Estimated by a model fitted to DFT

ML-HSE run on h-BN (P63/mmc), Br on N's site next to Li on B's site (remark: shallow levels aren't counted) finished: charge-state transition level (0/−) referenced to the VBM = 4.05 eV
surrogate HSE run on θ-Al2O3 (C2/m), interstitial Co next to interstitial Na (remark: shallow levels aren't counted) finished: charge-state transition level (+/0) referenced to the VBM = 5.39 eV
surrogate HSE run on zinc-blende InP (F-43m), complex of an As substitutional on In and a Lu substitutional on In (AsIn–LuIn) (remark: shallow levels aren't counted) finished: charge-state transition level (2+/+) referenced to the VBM = 0.58 eV
ML-estimated HSE run on cubic Sc2O3, complex of a Ni substitutional on Sc and the Cr interstitial (Ni_{Sc}–Cr_{i}) (remark: shallow levels aren't counted) finished: charge-state transition level (3+/2+) referenced to the VBM = 0.59 eV
surrogate HSE run on beta-Ga2O3, complex of a Be substitutional on Ga and a Cu substitutional on Ga (BeGa–CuGa) (remark: shallow levels aren't counted) finished: charge-state transition level (+/0) referenced to the VBM = 0.7 eV
ML-estimated HSE run on monoclinic HfO2 (P21/c), Lu on Hf's site next to Se on O's site (remark: shallow levels aren't counted) finished: charge-state transition level (7+/5+) referenced to the VBM = 0.49 eV
ML-predicted HSE run on rutile TiO2 (P42/mnm), complex of a Li substitutional on Ti and an O vacancy (LiTi–VO) (remark: shallow levels aren't counted) finished: charge-state transition level (+/−) referenced to the VBM = 0.82 eV
surrogate HSE run on ordered Hf0.5Zr0.5O2 (Pc), complex of a P substitutional on Hf and a Hf vacancy (PHf–VHf), chemically ordered alloy (remark: shallow levels aren't counted) finished: charge-state transition level (0/3−) referenced to the VBM = 1.67 eV
ML-predicted HSE run on zinc-blende GaAs, complex of an Ag substitutional on Ga and a P substitutional on As (AgGa–PAs) (remark: shallow levels aren't counted) finished: charge-state transition level (−/2−) referenced to the VBM = 0.65 eV
ML-predicted HSE run on rutile SnO2 (P42/mnm), complex of a F substitutional on O and a Li substitutional on Sn (FO–LiSn) (remark: shallow levels aren't counted) finished: charge-state transition level (−/2−) referenced to the VBM = 1.44 eV
estimated HSE run on α-GaN, complex of a Sn substitutional on Ga and the Cu interstitial (Sn_{Ga}–Cu_{i}) (remark: shallow levels aren't counted) finished: charge-state transition level (2+/0) referenced to the VBM = 2.52 eV
ML-estimated HSE run on cubic Y2O3, complex of a C substitutional on O and a W substitutional on Y (CO–WY) (remark: shallow levels aren't counted) finished: charge-state transition level (0/−) referenced to the VBM = 3.84 eV
surrogate HSE run on CuAu-type In0.5Ga0.5As, complex of a Cu substitutional on Ga and the O interstitial (Cu_{Ga}–O_{i}), chemically ordered alloy (remark: shallow levels aren't counted) finished: charge-state transition level (−/2−) referenced to the VBM = 0.43 eV
ML-HSE run on zinc-blende CdTe, complex of a C substitutional on Te and the Cr interstitial (C_{Te}–Cr_{i}) (remark: shallow levels aren't counted) finished: charge-state transition level (0/−) referenced to the VBM = 1.07 eV
ML-HSE run on 4H-SiC, complex of a H substitutional on C and a S substitutional on C (HC–SC) (remark: shallow levels aren't counted) finished: charge-state transition level (2+/+) referenced to the VBM = 0.31 eV
estimated HSE run on zinc-blende Si0.5Ge0.5 (F-43m), complex of an Al substitutional on Ge and the H interstitial (Al_{Ge}–H_{i}), chemically ordered alloy (remark: shallow levels aren't counted) finished: charge-state transition level (0/2−) referenced to the VBM = 1.01 eV